Machine-learning estimates, not calculations

Within ML-estimated HSE06 hybrid DFT, yttrium on the tin site paired with an iron interstitial in rutile tin dioxide in P42/mnm (remark: shallow levels aren't counted) is found to have a transition level ε(+/0) measured down from the CBM of 0.49 eV.

Cadmium on the indium site paired with sodium on the indium site in bixbyite indium oxide was studied in surrogate HSE06 hybrid DFT, where its pairing energy (> 0 is attractive) for neutral pair from neutral constituents equals 1.08 eV.

Within estimated HSE06 hybrid DFT, magnesium on the boron site paired with strontium on the boron site in c-boron nitride is found to have a pairing energy (> 0 is attractive) for (Mg(B)–Sr(B))⁻ from Mg(B)⁻ + Sr(B)⁰ of 0.78 eV.

Ge on Si's site next to interstitial Ni in 4H-SiC in P63mc was studied in surrogate HSE06 hybrid DFT, where its pairing energy (> 0 is attractive) for neutral pair from neutral constituents equals 0.08 eV.

Iron on the zinc site paired with tungsten on the indium site in InGaZnO4 (IGZO) in P2/m (ordered alloy) was studied in ML-HSE06 hybrid DFT, where its pairing energy (> 0 is attractive) for EF at the VBM equals -0.89 eV.

Boron interstitial migration in GaN (gallium nitride) (q=-1) was studied in ML-estimated r2SCAN meta-GGA, where its migration barrier equals 1.88 eV.

Within estimated r2SCAN meta-GGA, vanadium interstitial migration in β-gallium oxide (q=+4) is found to have a migration barrier of 0.94 eV.

Germanium on the magnesium site paired with a vacancy on the oxygen sublattice in MgO (magnesium oxide) was studied in ML-estimated HSE06 hybrid DFT (remark: shallow levels aren't counted), where its transition level ε(2+/0) measured from the VBM equals 4.35 eV.

Sulfur on the oxygen site paired with zinc on the silicon site in low quartz (silica) was studied in ML-HSE06 hybrid DFT (remark: shallow levels aren't counted), where its transition level ε(0/−) measured from the VBM equals 3.44 eV.

Beryllium on the hafnium site paired with copper on the hafnium site in HfO2 (hafnium oxide) in Pca21 was studied in estimated HSE06 hybrid DFT (remark: shallow levels aren't counted), where its transition level ε(0/−) measured from the VBM equals 1.06 eV.

Be migration by the interstitial mechanism in ZnSe in F-43m (zinc-blende, charge +2) was studied in ML-predicted r2SCAN meta-GGA, where its migration barrier equals 0.69 eV.

Ge on In's site next to N on As's site in CuAu-I ordered InGaAs2 in P-4m2 (an ordered alloy) was studied in ML-estimated HSE06 hybrid DFT (remark: shallow levels aren't counted), where its transition level ε(+/−) measured down from the CBM equals 0.08 eV.